Compound & Space group & System & Theory & Remark & Ionisation energy [eV] \\
\hline
In$_4$Se$_7$Sr(100) & Pmn2$_1$ & from the bulk band edges & ML-r2SCAN+rVV10 & - & 5.68 \\
AlNaSe$_2$(110) & I$\bar{4}$2d & from the bulk band edges & ML-r²SCAN & - & 6.00 \\
Ga$_3$I$_{11}$Sn(12$\bar{3}$) & P$\bar{1}$ & from the bulk band edges & ML-r2SCAN+rVV10 & - & 6.33 \\
NaNb$_3$O$_{14}$Tl$_4$(11$\bar{2}$0) & R$\bar{3}$m & from the bulk band edges & ML-HSE06 & - & 7.14 \\
CoCsO$_4$P(010) & P2$_1$/c & from the bulk band edges & ML-HSE06 & - & 6.14 \\
Li2CdSiO4 & Pnma & (100) surface, from the bulk band edges & ML-HSE06 & - & 6.96 \\
AlNdO$_4$Sr(100) & P2$_1$ & from the bulk band edges & ML-HSE06 & 4f levels left out & 5.63 \\
C$_2$LiN$_3$(001) & Pnma & from the bulk band edges & ML-r2SCAN+rVV10 & - & 6.83 \\